La3Sb4Si4 [C2/m]
functional: ML-DFT (r2SCAN)
permittivity at 633 nm (ε2): 17.8

Ti6Ga2CN [Fm-3m]
functional: ML-DFT (r2SCAN)
permittivity at 633 nm (ε2): 20.1

orthorhombic Ge<sub>4</sub>In<sub>4</sub>Ir<sub>2</sub>La<sub>4</sub>NPd [Amm2, orthorhombic]
functional: ML-DFT (r2SCAN)
permittivity at 633 nm (ε2): 20.0

Ga2AgIn5 [I4/mmm]
functional: ML-DFT (r2SCAN)
permittivity at 633 nm (ε2): 19.3

tetragonal La<sub>5</sub>Mo<sub>4</sub>Pd [P4/mmm, tetragonal]
functional: ML-DFT (r2SCAN)
permittivity at 633 nm (ε2): 25.3

trigonal Ag<sub>2</sub>Ga<sub>3</sub>Ni [P-3m1, trigonal]
functional: ML-DFT (r2SCAN)
permittivity at 633 nm (ε2): 21.8

cubic Ag<sub>2</sub>La<sub>5</sub>Rh<sub>3</sub> [I2<sub>1</sub>3, cubic]
functional: ML-DFT (r2SCAN)
permittivity at 633 nm (ε2): 19.1

monoclinic AgCa<sub>3</sub>Mg<sub>4</sub>Sn<sub>9</sub>Sr [C2/m, monoclinic]
functional: ML-DFT (r2SCAN)
permittivity at 633 nm (ε2): 20.2